{"formula": "GdAs", "sg": "F-43m, No. 216", "xc": "ML-r²SCAN", "average electron effective mass [m₀]": 0.65}
{"formula": "MgMn2O10As2", "sg": "P21/c, No. 14", "xc": "ML-r²SCAN+rVV10, without spin-orbit coupling, over all directions", "average electron effective mass [m₀]": 2.03}
{"formula": "MgSi4C4", "sg": "P-6m2, No. 187", "xc": "ML-r²SCAN", "average electron effective mass [m₀]": 0.39}
{"formula": "Ba2GaWO6", "sg": "Fm-3m", "xc": "ML-r²SCAN+U", "average electron effective mass [m₀]": 2.8}